Predictions of a model fitted to DFT for real and hypothetical materials (not calculations).

With ML-r²SCAN, we obtain for an isolated Pt solute atom in manganese (P4_132) a heat of solution from its element of -1.30 eV.
Calculations on the neutral scandium vacancy in NiScGe3 (Cmmm) (Sc-rich) with ML-r²SCAN yield a formation energy of 3.37 eV.
Calculations on ZrPt3 on BP(001) with ML-r2SCAN with HSE06 band edges (remark: this method failed a lab check) yield an electron barrier of 1.19 eV.
Calculations on As49Ga12Te21Se18 glass with ML-HSE (remark: a learned potential made the glass) yield an estimated gap without tail states of 1.62 eV.
Calculations on the junction between Sr0.5Ca0.5Zr0.75Hf0.25O3 and PbHfxTi1−xO3 (x = 0.75), pseudomorphic on NaTa0.75Sb0.25O3(001) with an ML model of a dielectric-dependent hybrid + SOC (remark: this method failed a lab check) yield an electron barrier from the first layer into the second of -1.63 eV.
Calculations on TiGaAcZnO6 (P-1) with ML-r²SCAN yield a bulk modulus of 176 GPa.
With ML-RPBE, we obtain for the (010) surface of IrLiBa2Se6 (P-1) an adsorption energy of O by RPBE of 1.20 eV.
Calculations on Al0.68Ge0.32O1.166N0.329 glass with ML-r²SCAN (remark: a learned potential made the glass) yield a formation energy of -2.36 eV/atom.
With ML-r2SCAN+rVV10 with HSE06 band edges, we obtain for GaS monolayer in contact with Ta2Se (remark: this method failed a lab check) an electron barrier of 0.37 eV.
Calculations on Ti8In (Cmcm) with ML-r2SCAN+rVV10 yield an estimated band gap of 0.00 eV.
With ML-HSE, we obtain for Hg4OS3 (Pmn2_1) an estimated band gap of 0.09 eV.
Calculations on lanthanum monogermanide (Pmm2) with ML-r2SCAN+rVV10 yield a bulk modulus of 69 GPa.